Surrogate-model predictions

With ML-predicted DFT-r2SCAN, we obtain for migration of the Sb_{C}–V_{C} pair in diamond-cubic carbon (Fd3̄m) (singly positive) a migration barrier of 10.92 eV.
With surrogate DFT-HSE06, we obtain for In on Ge's site next to Zn on Ge's site in diamond-cubic Ge (Fd-3m) an association energy (positive = bound) for neutral pair from neutral constituents of 0.06 eV.
Calculations on a complex of a niobium substitutional on indium and a silicon substitutional on indium (Nb_{In}–Si_{In}) in indium(III) phosphide with surrogate DFT-HSE06 yield an association energy (positive = bound) for neutral pair from neutral constituents of 0.06 eV.
Calculations on a complex of a potassium substitutional on hafnium and a sulfur substitutional on oxygen (K_{Hf}–S_{O}) in baddeleyite-type hafnia with ML-estimated DFT-HSE06 yield an association energy (positive = bound) for K_{Hf}′ + S_{O}•• → (K_{Hf}-S_{O})• of 4.12 eV.
Calculations on a complex of a calcium substitutional on aluminum and a silicon substitutional on aluminum (Ca_{Al}–Si_{Al}) in θ-aluminum oxide (C2/m) with estimated DFT-HSE06 yield an association energy (positive = bound) for Ca_{Al}• + Si_{Al}• → (Ca_{Al}-Si_{Al})•• of -0.11 eV.
With estimated DFT-HSE06, we obtain for a complex of a rhenium substitutional on gallium and a gallium interstitial (Re_{Ga}–Gaᵢ) in beta-gallium(III) oxide (C2/m) an association energy (positive = bound) for Re_{Ga}•• + Gaᵢ••• → (Re_{Ga}-Gaᵢ)••••• of -1.67 eV.
With ML-predicted DFT-HSE06, we obtain for Au on Si's site next to Pd on Si's site in diamond cubic Si (Fd-3m) (remark: shallow levels aren't counted) a double acceptor level (1-/2-) above Ev of 1.08 eV.
With ML-DFT-HSE06, we obtain for Sn on Ga's site next to W on Ga's site in wurtzite GaN (P63mc) an association energy (positive = bound) for Sn_{Ga}• + W_{Ga}••• → (Sn_{Ga}-W_{Ga})•••• of -1.44 eV.
Calculations on a complex of a boron substitutional on zirconium and a fluorine substitutional on oxygen (B_{Zr}–F_{O}) in HZO (Pc) (ordered alloy structure) with surrogate DFT-HSE06 (remark: shallow levels aren't counted) yield a donor level (1+/0) above Ev of 0.89 eV.
Calculations on a complex of a molybdenum substitutional on tungsten and a manganese interstitial (Mo_{W}–Mnᵢ) in 2H-tungsten diselenide with ML-DFT-HSE06 (remark: shallow levels aren't counted) yield a double donor level (2+/1+) above Ev of 0.82 eV.
Calculations on interstitial Cu next to interstitial Fe in Si2N2O (Cmc21) with ML-predicted DFT-HSE06 (remark: shallow levels aren't counted) yield a triple donor level (3+/2+) above Ev of 0.17 eV.
Calculations on a complex of a beryllium substitutional on titanium and a copper interstitial (Be_{Ti}–Cuᵢ) in tetragonal STO with surrogate DFT-HSE06 yield an association energy (positive = bound) for Be_{Ti}′ + Cuᵢ•• → (Be_{Ti}-Cuᵢ)• of 1.11 eV.